At the ML-hybrid DFT (HSE06) level, a H interstitial in ordered W0.5Mo0.5Se2 in P-6m2, hexagonal (remark: further charges may be stable) shows a charge-state transition level (+/0) referenced to the VBM of 1.13 eV. According to ML-hybrid DFT (HSE06), In on S's site in InSbW3SeS14 in P21/m (remark: further charges may be stable) has a charge-state transition level (+/0) referenced to the VBM of 0.77 eV. At the ML-r2SCAN with HSE06 band edges level, Ba on K's site in KAlH4 in P42/nmc (remark: further charges may be stable) shows a charge-state transition level (+/0) referenced to the VBM of 4.83 eV. At the ML-r2SCAN+rVV10 with HSE06 band edges level, Zr at the Dy position in Dy1 K1 S2 in R-3m, rhombohedral (remark: further charges may be stable; 4f levels left out) shows a charge-state transition level (+/0) referenced to the VBM of 2.55 eV. At the ML-r2SCAN+rVV10 with HSE06 band edges level, P on S's site in KCuS in Pnma (remark: further charges may be stable) shows a charge-state transition level (+/0) referenced to the VBM of 0.18 eV. According to ML-r2SCAN with HSE06 band edges, a Mg self-interstitial in Ba1 C2 Mg1 O6 in P21/m, monoclinic (remark: further charges may be stable) has a charge-state transition level (+/0) referenced to the VBM of 4.10 eV. According to ML-hybrid DFT (HSE06), Cl at the Se position in Cs1 Se3 Te1 in P21/c, monoclinic (remark: further charges may be stable) has a charge-state transition level (+/0) referenced to the VBM of 0.37 eV. According to ML-DD-RSH-CAM, Sr at the Ca position in Ba1 Ca5 Te6 in C2/m, monoclinic (remark: further charges may be stable) has a charge-state transition level (+/0) referenced to the VBM of 0.01 eV.